Formula; Theory; Remark; Formation energy per atom [eV atom⁻¹]
amorphous Zn57In23Sn20 oxide; ML-r2SCAN+rVV10; a learned potential made the glass; -1.66
a-Fe–Ge–Te (23 at.% Fe, 65 at.% Ge and 12 at.% Te); ML-r2SCAN+rVV10; a learned potential made the glass; 0.21
amorphous Fe–B alloy (64 at.% Fe and 36 at.% B); ML-r²SCAN; a learned potential made the glass; -0.04
a-TaNbBaOx (Ta:Nb:Ba = 90:6:4); ML-r2SCAN+rVV10; a learned potential made the glass; -3.05
a-TaWGeTiOx (Ta:W:Ge:Ti = 47:22:20:11); ML-r2SCAN+rVV10; a learned potential made the glass; -2.61
a-Sn–Ge–As (36 at.% Sn, 25 at.% Ge and 39 at.% As); ML-r2SCAN+rVV10; a learned potential made the glass; 0.05
a-SrAlLuOx (Sr:Al:Lu = 92:6:2); ML-r2SCAN+rVV10; a learned potential made the glass; -2.94
a-TaWPbGeOx (Ta:W:Pb:Ge = 45:32:12:11); ML-r2SCAN+rVV10; a learned potential made the glass; -2.50